These calculated values have been blurred a little, so none is exact

[approximate hybrid DFT (HSE06)] monoclinic hafnium(IV) oxide (P21/c), tin–copper complex (Sn_Hf–Cu_i): ε(3+/2+) − E_v = 0.6 eV
[approximate hybrid DFT (HSE06)] 4H-carborundum, magnesium–titanium complex (MgSi–TiSi): ε(-/2-) − E_v = 1.25 eV
[approximate hybrid DFT (HSE06)] ordered Hf0.5Zr0.5O2 (Pc), carbon–tantalum complex (CO–TaHf), modeled as an ordered alloy (remark: the host may rearrange around C_O–Ta_Hf(+7); C_O–Ta_Hf(+7) may not be converged; the host may rearrange around C_O(+6); C_O(+6) may not be converged): binding energy E_b for (C_O-Ta_Hf) (q = +7) formed from C_O (q = +6) + Ta_Hf (q = +1) (positive means attraction) = -0.5 eV
[approximate hybrid DFT (HSE06)] gallium mononitride, carbon–lithium complex (CN–LiGa) (remark: C_N–Li_Ga(+3) can rearrange into a lower defect; C_N–Li_Ga can rearrange into a lower defect; the host may rearrange around C_N(+3)): binding energy E_b for (C_N-Li_Ga) (q = +3) formed from C_N (q = +3) + Li_Ga (q = 0) (positive means attraction) = 5.82 eV
[approximate hybrid DFT (HSE06)] rutile GeO2 (P42/mnm), As on Ge's site next to As on Ge's site: binding energy E_b for E_F = E_v + E_g/2 (positive means attraction) = -0.51 eV
[approximate hybrid DFT (HSE06)] diamond cubic Si (Fd-3m), Sb on Si's site next to Se on Si's site: binding energy E_b for n-type limit, E_F = E_c (positive means attraction) = 0.86 eV
[approximate hybrid DFT (HSE06)] β-Ga2O3 (C2/m), F on O's site next to a vacancy of Ga: ε(-/2-) − E_v = 1.75 eV
[approximate hybrid DFT (HSE06)] aluminium nitride, beryllium–carbon complex (BeAl–CN): ε(0/-) − E_v = 1.66 eV
[approximate hybrid DFT (HSE06)] alpha-Al2O3 (R-3c), C on O's site next to Hf on Al's site: binding energy E_b for neutral pair from neutral constituents (positive means attraction) = 4.13 eV
[approximate hybrid DFT (HSE06)] bixbyite yttrium sesquioxide (Ia-3), boron interstitial migration, charge state +3: E_m (3D) = 2.57 eV
[approximate hybrid DFT (HSE06)] monoclinic zirconium(IV) oxide (P21/c), germanium–lanthanum complex (GeZr–LaZr) (remark: the host may rearrange around Ge_Zr–La_Zr(+1)): ε(+/0) − E_v = 0.92 eV
[approximate hybrid DFT (HSE06)] carbon (Fd-3m), beryllium–oxygen complex (BeC–OC): binding energy E_b for E_F = E_v + E_g/2 (positive means attraction) = 4.89 eV
[approximate hybrid DFT (HSE06)] bixbyite diindium trioxide (Ia-3), nitrogen–zinc complex (NO–ZnIn): ε(4+/3+) − E_v = 0.5 eV
[approximate hybrid DFT (HSE06)] CuAu-I ordered InGaAs2 (P-4m2), S on As's site next to interstitial H, an ordered alloy: ε(2+/0) − E_v = 0.23 eV
[approximate hybrid DFT (HSE06)] Si2N2O (Cmc21), Al on Si's site next to a vacancy of N (remark: Al_Si–v_N can rearrange into a lower defect; v_N can rearrange into a lower defect): binding energy E_b for (Al_Si-V_N) (q = -2) formed from Al_Si (q = -1) + V_N (q = -1) (positive means attraction) = -0.43 eV
[approximate hybrid DFT (HSE06)] BN (F-43m), C on N's site next to Si on B's site: E_c − ε(+/0) = 5.91 eV
[approximate hybrid DFT (HSE06)] indium gallium zinc oxide (P2/m), zinc–zinc complex (ZnGa–ZnGa), modeled as an ordered alloy: binding energy E_b for neutral pair from neutral constituents (positive means attraction) = 0.16 eV